Machine-learning estimates, not calculations

Q: What does ML-estimated DFT-HSE06 give for a fluorine–iron defect pair (F_S–Fe_Zn) in zinc-blende ZnS (remark: shallow levels aren't counted)?
A: The charge-state transition level (+/−) under the CBM is 0.74 eV.

Task: estimate the ML-predicted DFT-HSE06 result for a silver–calcium defect pair (Ag_Si–Ca_Si) in diamond cubic silicon (space group Fd-3m, #227) (remark: shallow levels aren't counted).
Answer: charge-state transition level (+/0) referenced to the VBM 0.22 eV